Estimates from a network trained on simulations for materials that may not exist (not calculations):

Compound, Symmetry, Method, Interband ε2 at 0.75 eV
CaAg4Sb2, "R-3m, #166", ML-DFT (r2SCAN), 3.81
CsScReIr4As2, P4/mmm, ML-DFT (r2SCAN), 12.5
CaHfMg17MoW, "R3m, #160", ML-DFT (r2SCAN), 70
Zr8Nb4Bi3As3C6, "P-6m2, #187", ML-DFT (r2SCAN), 44.6
Sc2AgAl, "Amm2, #38", ML-DFT (r2SCAN), 41.5
Ca2Fe4Te2As2P3, P4mm, ML-DFT (r2SCAN), 24.2
BaCeAuZn, "R3m, #160", ML-DFT (r2SCAN), 49.8
Mg3Pd12Te, "P4/mmm, #123", ML-DFT (r2SCAN), 59
Mg2OBe, "P4/mmm, #123", ML-DFT (r2SCAN), 10.6
Ca2ScPd9, "P4/mmm, #123", ML-DFT (r2SCAN), 20.3
Sc2Mn, P42/mnm, ML-DFT (r2SCAN), 43.3
BaPd2Si2, "Fddd, #70", ML-DFT (r2SCAN), 39.6
Ta8Mn7V2Mo, "Pm, #6", ML-DFT (r2SCAN), 41.9
TiTaTe2, "P21/c, #14", ML-r2SCAN+rVV10, 20.7
Zr2Nb2Co, "C2/m, #12", ML-DFT (r2SCAN), 74
CuAg3Mo2, "P4/mmm, #123", ML-DFT (r2SCAN), 54